According to ML-HSE06, BaCa2ZnTe4 (Cmcm, orthorhombic) has an ε_inf of 6.24.
At the ML-PBEsol + SOC level, Hf4Ta12Ga3B2As3C6 (P-6m2, hexagonal) shows a ρ(300 K) of 31.7 μΩ cm.
According to ML-r2SCAN with HSE06's shift, amorphous H61Si39 oxide (remark: a learned potential made the glass; this method failed a lab check) has an estimated Tauc bandgap Eg of 7.24 eV.
According to ML-r2SCAN+rVV10, C6H8CaO7 (C2/m, monoclinic) has an estimated energy gap of 4.43 eV.
According to ML-r²SCAN, RbNaTlBi (Imm2, orthorhombic) has an effective mass of electrons of 0.30 m₀.
At the ML-r2SCAN+U level, MnFeTeO6 (C2/c, monoclinic) shows a mh* of 2.43 m₀.
At the ML-r²SCAN level, Si and Mn on each other's sites in Mn2TiSi (I4/mmm) (charge: 0) shows a site-exchange energy for two neighboring atoms of 1.37 eV.
According to ML-HSE06 + SOC, a Ge0.4375Si0.5625/AlAs heterostructure, pseudomorphic on Si0.25Ge0.75(001) (remark: this method failed a lab check) has a conduction-band offset (AlAs minus Si0.5625Ge0.4375) of 0.22 eV.
According to ML-r²SCAN, crystalline AlW on amorphous ZrO2 with 4.5 O/nm² between them (remark: a learned potential made the glass; this method failed a lab check) has a WF_eff of 3.83 eV.
At the ML-r2SCAN with HSE06 band edges level, Hg-site Pd (Pd_Hg) in HgV2O6 (mercury(II) metavanadate) (Pbca, orthorhombic) (under the most favorable growth conditions for the defect) (remark: further charges may be stable) shows a formation energy with the Fermi level at midgap of 0.56 eV.
According to ML-HSE06 + SOC, MgS0.125Te0.875/MgSe0.25Te0.75 on CdTe(001) (remark: this method failed a lab check) has a valence-band offset (MgS0.125Te0.875 minus MgSe0.25Te0.75) of 0.04 eV.
According to ML-r²SCAN, Sc6PtAu5 (Immm, orthorhombic) has an estimated energy gap of 0.00 eV.
At the ML-HSE06 level, C on O's site in Sm5GaO9 (P-1) (remark: further charges may be stable; 4f levels left out) shows an E(+/0) - E_VBM of 3.08 eV.
According to ML-r2SCAN+D4, Y2SiBr2 (R-3m, rhombohedral) has an estimated energy gap of 0.30 eV.
At the ML-r2SCAN+rVV10 with HSE06 band edges level, the cubic TiCoSb(110)/tetragonal ZrSiO4(110) heterojunction shows a valence-band offset (TiCoSb minus ZrSiO4) of 4.07 eV.
According to ML-HSE06, Sr6Sc2Al4O15(20-1) surface (C2, monoclinic) (from the bulk band edges) has an ionization potential (IP) of 6.51 eV.